Within ML-HSE06 on a learned potential's paths, Ga migration by the vacancy mechanism in Ga2Mn2O7 [Fd-3m] (charge: 3, path: the easiest) is found to have a migration barrier of 1.61 eV.
La migration by the vacancy mechanism in LaP3 [Cmcm] (path: the easiest) was studied in ML-r2SCAN+rVV10 on a learned potential's paths, where its migration barrier equals 1.62 eV.
Al vacancy diffusion in Al$_{6}$In$_{2}$HgSb$_{8}$P$_{2}$ [P2$_{1}$2$_{1}$2, #18] (ion charge: 3, path: the easiest) was studied in ML-HSE06 on a learned potential's paths, where its migration barrier equals 1.47 eV.
Within ML-r2SCAN on a learned potential's paths, Pt vacancy diffusion in Pt$_{2}$Re [Pnma, #62] (path: the easiest) is found to have a migration barrier of 1.33 eV.
Ni vacancy diffusion in Ni$_{2}$SiO$_{4}$ [P4$_{1}$22, #91] (ion charge: 2, path: the easiest) was studied in ML-HSE06 on a learned potential's paths, where its migration barrier equals 0.88 eV.
Cu vacancy diffusion in Fe$_{2}$Cu$_{6}$Ni [P6$_{3}$, #173] (path: the easiest) was studied in ML-r2SCAN on a learned potential's paths, where its migration barrier equals 0.63 eV.
Within ML-r2SCAN on a learned potential's paths, Se hopping between interstitial positions in Ir$_{3}$Sn$_{2}$Se$_{2}$ [R$\bar{3}$m, #166] (path: the easiest) is found to have a migration barrier of 0.84 eV.
Within ML-r2SCAN on a learned potential's paths, Y hopping between interstitial positions in Y$_{2}$Mg [Pnma, #62] (path: the easiest) is found to have a migration barrier of 0.31 eV.
O vacancy diffusion in BaPaNbO$_{6}$ [P$\bar{3}$1c, #163] (ion charge: -2, path: the easiest) was studied in ML-HSE06 on a learned potential's paths, where its migration barrier equals 0.80 eV.
Within ML-r2SCAN on a learned potential's paths, Al vacancy diffusion in ThAl$_{4}$C$_{4}$ [I4/m, #87] (path: the easiest) is found to have a migration barrier of 1.45 eV.
Within ML-r2SCAN+rVV10 on a learned potential's paths, Cd vacancy diffusion in CdGaSbS [R3m, #160] (ion charge: 2, path: the easiest) is found to have a migration barrier of 0.80 eV.
In vacancy diffusion in InYO$_{3}$ [P6$_{3}$/mmc, #194] (ion charge: 3, path: the easiest) was studied in ML-HSE06 on a learned potential's paths, where its migration barrier equals 2.18 eV.
Within ML-HSE06 on a learned potential's paths, Pd vacancy diffusion in Pd$_{3}$Ge$_{2}$S$_{8}$ [P$\bar{3}$m1, #164] (ion charge: 2, path: the easiest) is found to have a migration barrier of 1.40 eV.
Sr vacancy hopping in Sr₁₀SnB₄PbN₈ [Fdd2, orthorhombic] (ion charge: 3, path: the easiest) was studied in ML-HSE06 on a learned potential's paths, where its migration barrier equals 0.97 eV.
Within ML-HSE06 on a learned potential's paths, Sr vacancy diffusion in SrPdO$_{2}$ [Cmcm, #63] (ion charge: 2, path: the easiest) is found to have a migration barrier of 1.24 eV.
Within ML-r2SCAN on a learned potential's paths, O vacancy diffusion in C$_{10}$H$_{11}$NOS [P$\bar{1}$, #2] (ion charge: -2, path: the easiest) is found to have a migration barrier of 1.09 eV.